Estimates for ideal, clean interfaces

Formula & Method & Remark & Result \\
\hline
tetragonal AlInP2(001) [zincblende (100)] covered by hexagonal Zr(0001) & ML-r2SCAN+rVV10 & this method failed a lab check: work of separation & work of separation per unit area 2.6 J/m2 \\
Pd(001) on Sr2TiO4(001) (K2NiF4 structure) & ML-r2SCAN+rVV10 & this method failed a lab check: a work of adhesion's change between two substrates & interface separation energy 1.2 J/m2 \\
R-3m Bi3Se4(0001) on Im-3m W(111) & ML-r2SCAN+rVV10 & - & work of separation per unit area 2.2 J/m2 \\
cubic Cu3VS4(110) covered by cubic YIr2(110) & ML-r2SCAN+rVV10 & this method failed a lab check: work of separation & work of separation per unit area 2.6 J/m2 \\
orthorhombic Na2PtO2(010) covered by enargite Cu3AsS4(110) & ML-r2SCAN+rVV10 & - & work of separation per unit area 0.8 J/m2 \\
tetragonal HfSiS(001) covered by CaCu5-type YCo5(0001) & ML-r2SCAN+rVV10 & - & work of separation per unit area 2 J/m2 \\
tetragonal Ca4Sb2O(001) covered by rock-salt LaBi(100) & ML-r2SCAN+rVV10 & this method failed a lab check: work of separation & work of separation per unit area 1.1 J/m2 \\
Cmcm CaTi2O4(001) on P-6m2 MoP(0001) & ML-r2SCAN+rVV10 & - & work of separation per unit area 3.1 J/m2 \\
δ-NbN(100) covered by tetragonal YB4(001) & ML-r2SCAN+rVV10 & - & work of separation per unit area 2.3 J/m2 \\
Ag(001) on Sn-ended CaSnO3(010) (orthorhombic perovskite structure) & ML-r2SCAN+rVV10 & this method failed a lab check: a work of adhesion's change between two substrates & interface separation energy 1.2 J/m2 \\
Y-terminated YB2(0001)/Cu3Au(111) interface & ML-r2SCAN+rVV10 & this method has passed no lab check, and failed one on pairs that react & interface separation energy 2.9 J/m2 \\
Fm-3m Ir2P(110) on R-3m Bi2Te3(0001) & ML-r2SCAN+rVV10 & this method failed a lab check: work of separation & work of separation per unit area 1.2 J/m2 \\
β-W(110) covered by cubic Ni3Ge(110) & ML-r2SCAN+rVV10 & - & work of separation per unit area 5.7 J/m2 \\
orthorhombic Ti9Se2(100) covered by δ-NbN(100) & ML-r2SCAN+rVV10 & - & work of separation per unit area 3.7 J/m2 \\
rhombohedral Ba2BiSbO6(11-20) covered by cubic Ca3BiN(110) & ML-r2SCAN+rVV10 & - & work of separation per unit area 0.8 J/m2 \\
monoclinic Sc2Si2O7(110) covered by hexagonal LaZn5(0001) & ML-r2SCAN+rVV10 & this method failed a lab check: work of separation & work of separation per unit area 1 J/m2 \\